These calculated values have been blurred a little, so none is exact

formula; symmetry; case; functional; transition level ε(-/3-) measured down from the CBM [eV]
polar orthorhombic HfO₂; Pca2₁, No. 29; tantalum–zirconium complex (Ta_{Hf}–Zr_{Hf}); approximate HSE06; 0.75